1. TiPtSn (F-43m), at 300 K: ML-r2SCAN lattice contribution to thermal conductivity in the isotopically pure limit 18 W/m-K
2. HfZr₃Cr₈O₃₂ (hafnium zirconium chromium oxide) (C2/c, No. 15), temperature: 300: ML-r2SCAN+rVV10 average LTC at 300 K excluding isotope scattering, from r2SCAN Boltzmann transport calculations 1.0 W/m-K
3. Zr4TiSnO12 (P21), at 300 K: ML-r2SCAN lattice contribution to thermal conductivity in the isotopically pure limit 3 W/m-K
4. C₇H₆O₃S (Cm, No. 8), temperature: 300: ML-r2SCAN average LTC at 300 K excluding isotope scattering, from r2SCAN Boltzmann transport calculations 1.7 W/m-K
5. Tl2ZnBr4 (P21/m): ML-r2SCAN average LTC at 300 K excluding isotope scattering, from r2SCAN Boltzmann transport calculations 0.28 W/m-K
6. Bi₂SnZnK₄Te₂ (Pccm, No. 49), temperature: 300: ML-r2SCAN average LTC at 300 K excluding isotope scattering, from r2SCAN Boltzmann transport calculations 0.8 W/m-K
7. Al₄Ti₃O₁₂ (aluminum titanium oxide) (C2/m, No. 12), temperature: 300: ML-r2SCAN average LTC at 300 K excluding isotope scattering, from r2SCAN Boltzmann transport calculations 9 W/m-K
8. ordered In₀.₇₅Al₀.₂₅Sb (P-43m, No. 215), at 300 K: ML-r2SCAN+rVV10 lattice contribution to thermal conductivity in the isotopically pure limit 12 W/m-K
9. CuYSnS₄ (copper yttrium tin sulfide) (Imma, No. 74), at 300 K: ML-r2SCAN lattice contribution to thermal conductivity in the isotopically pure limit 3 W/m-K
10. ErHCl₂ (P6₃/mmc, No. 194): ML-r2SCAN+rVV10 average LTC at 300 K excluding isotope scattering, from r2SCAN Boltzmann transport calculations 14 W/m-K
11. Ag₃VS₄ (silver vanadium sulfide) (P-43m, No. 215): ML-r2SCAN+rVV10 average LTC at 300 K excluding isotope scattering, from r2SCAN Boltzmann transport calculations 1.5 W/m-K
12. RbSmBaSe₃ (rubidium samarium barium selenide) (Cmcm, No. 63), at 300 K: ML-r2SCAN+rVV10 lattice contribution to thermal conductivity in the isotopically pure limit 1.4 W/m-K
13. In₂TiTe₄ (indium titanium telluride) (I-4, No. 82), at 300 K: ML-r2SCAN lattice contribution to thermal conductivity in the isotopically pure limit 1.7 W/m-K
14. AgCu₂Y₂PS₆ (P-1, No. 2), at 300 K: ML-r2SCAN lattice contribution to thermal conductivity in the isotopically pure limit 0.8 W/m-K
15. Sr₂Zr₃O₈ (strontium zirconium oxide) (C2/m, No. 12), at 300 K: ML-r2SCAN lattice contribution to thermal conductivity in the isotopically pure limit 6 W/m-K
16. YTa₃Se₆ (yttrium tantalum selenide) (P6₃22, No. 182), temperature: 300: ML-r2SCAN average LTC at 300 K excluding isotope scattering, from r2SCAN Boltzmann transport calculations 8 W/m-K